Machine-learning estimates for real and hypothetical materials (not simulated directly).

When a N atom occupying an O lattice site in orthorhombic dicalcium silicate (Pnma) is calculated with ML-r²SCAN with HSE06 band edges (remark: further charges may be stable), the E(0/-) - E_VBM is 2.87 eV. We ran ML-hybrid DFT (HSE06) on triclinic Tl₄Sn₂TeSe₄ (P1) and found that its estimated band gap is 1.00 eV. We ran ML-r²SCAN with HSE06 band edges on H vacancy in LiMgIrH6 (P2/m) (remark: further charges may be stable) and found that its E(0/-) - E_VBM is 3.64 eV. When RhTe(101̄0)/RuSb₂(110), fit 2 is calculated with ML-r²SCAN+rVV10 (remark: this method failed a lab check), the interfacial work of separation is 1.12 J/m2.